Estimates for ideal, clean interfaces

At the ML-r2SCAN+rVV10 level, an orthorhombic CaTiO3(010)/tetragonal BiOBr(001) junction shows a work of separation (WoS) of 0.5 J/m2.

According to ML-r2SCAN+rVV10, Pm-3m ZrIr3(100) on F-43m GaAs(110) (remark: this method failed a lab check: work of separation) has a work of separation (WoS) of 3.3 J/m2.

According to ML-r2SCAN+rVV10, a rhombohedral Ga2O3(0001)/tetragonal InGaAs2(001) [zincblende (100)] junction has a work of separation (WoS) of 1.2 J/m2.

According to ML-r2SCAN+rVV10, Pm-3m YZn(100) on P-3m1 SnSe2(0001) (remark: this method failed a lab check: work of separation) has a work of separation (WoS) of 4.3 J/m2.

At the ML-r2SCAN+rVV10 level, a tetragonal Ta2Si(101)/orthorhombic ScGe(010) junction shows a work of separation (WoS) of 2.9 J/m2.

At the ML-r2SCAN+rVV10 level, P63mc CdSe(11-20) on Pna21 MgSiN2(010) shows a work of separation (WoS) of 0.9 J/m2.

At the ML-r2SCAN+rVV10 level, a rhombohedral KLaO2(10-14)/rhombohedral KBrO3(11-20) junction shows a work of separation (WoS) of 0.6 J/m2.

At the ML-r2SCAN+rVV10 level, a cubic V3Ge(110)/cubic LaRh2(111) junction shows a work of separation (WoS) of 3.7 J/m2.

According to ML-r2SCAN+rVV10, a tetragonal MoSi2(101)/CsCl-type PrHg(110) junction has a work of separation (WoS) of 2.6 J/m2.

At the ML-r2SCAN+rVV10 level, a monoclinic Gd3BiO3(100)/monoclinic Ba2Bi2O5(100) junction shows a work of separation (WoS) of 1.1 J/m2.

At the ML-r2SCAN+rVV10 level, P-3m1 PdTe2(0001) on P63/mmc Sc2O2S(0001) (remark: this method failed a lab check: work of separation) shows a work of separation (WoS) of 0.3 J/m2.

According to ML-r2SCAN+rVV10, Pm-3m ZrRu(111) on I4/mmm Pt2Si(100) has a work of separation (WoS) of 4.1 J/m2.

At the ML-r2SCAN+rVV10 level, an orthorhombic Ta5B6(010)/orthorhombic KCuO2(010) junction (remark: this method failed a lab check: work of separation) shows a work of separation (WoS) of 0.5 J/m2.

At the ML-r2SCAN+rVV10 level, an AlB2-type ThNi2(10-10)/orthorhombic Sc2Te3(001) junction (remark: this method failed a lab check: work of separation) shows a work of separation (WoS) of 2.2 J/m2.

According to ML-r2SCAN+rVV10, a C15 NdPt2(100)/orthorhombic Gd3GaO6(110) junction (remark: this method failed a lab check: work of separation) has a work of separation (WoS) of 1.9 J/m2.

At the ML-r2SCAN+rVV10 level, Pm-3m YMg(100) on P-3m1 ZrS2(0001) (remark: this method failed a lab check: work of separation) shows a work of separation (WoS) of 2.4 J/m2.